According to ML-r2SCAN, BaNaNdSi6Ge5O11 (space group #8) has an average electron effective mass of 0.54 mₑ.